Estimated by a model fitted to DFT

film of tetragonal BaTiO3(110) on cubic BP(110)
functional: ML-r2SCAN+rVV10
interface separation energy: 1.39 J/m2

film of tetragonal Cu2HgSiTe4(103) on cubic Xe(110)
functional: ML-r2SCAN+rVV10
interface separation energy: 0.18 J/m2

film of CaCu5-type ThIr5(10-10) on hexagonal MoS2(0001)
functional: ML-r2SCAN+rVV10
remark: this method failed a lab check: work of separation
interface separation energy: 1.68 J/m2

film of tetragonal Y2BiO2(103) on fcc Al(100)
functional: ML-r2SCAN+rVV10
interface separation energy: 1.16 J/m2